{"formula": "CdSiP2Pd2S7", "sg": "No. 2", "case": "Cd-on-Si antisite defect", "xc": "ML-HSE", "remark": "further charges may be stable", "(+1/0) donor level above the valence band [eV]": 0.42}
{"formula": "Zr3Ag2Zn7", "sg": "No. 194", "xc": "ML-r²SCAN", "K0 [GPa]": 115}
{"formula": "melt-quenched amorphous As8S19Sb12Se61", "xc": "an ML model of a learned potential", "volumetric mass density [g/cm³]": 4.14}
{"formula": "a-B7Co8Fe78Si7", "xc": "ML-r²SCAN", "remark": "a learned potential made the glass", "ΔE_form [eV per atom]": 0.03}
{"formula": "WC/c-BN(001) Schottky contact", "xc": "ML-r²SCAN", "areal energy density of the interface [J/m^2]": 4.87}
{"formula": "ZrTaMn3Fe8Rh9", "sg": "No. 139", "xc": "ML-r²SCAN", "formation energy [eV per atom]": -0.35}
{"formula": "Nb5Se4", "sg": "No. 87", "case": "(110) facet", "xc": "ML-RPBE", "H adsorption energy (RPBE) [eV]": 0.23}
{"formula": "half-Heusler ZrRuTe", "case": "migration of the Zr vacancy, path: the easiest", "xc": "ML-HSE06 on a learned potential's paths", "Em [eV]": 2.42}
{"formula": "melt-quenched amorphous La0.63Sr0.27Ta0.1O1.465", "xc": "an ML model of a learned potential", "volumetric mass density [g/cm³]": 5.68}
{"formula": "Y3Mg3PdPtCu", "sg": "No. 174", "xc": "ML-r²SCAN", "shear modulus μ [GPa]": 22.5}
{"formula": "NdTa3O9", "sg": "No. 11", "case": "vacancy on the O sublattice", "xc": "ML-DD-RSH-CAM", "remark": "further charges may be stable; 4f levels left out", "(0/−1) acceptor level above the valence band [eV]": 5.40}
{"formula": "Cd2ZnTeSe2", "sg": "No. 156", "xc": "ML-r²SCAN+rVV10", "remark": "without LO-TO splitting", "top zone-centre optical mode [cm⁻¹]": 207}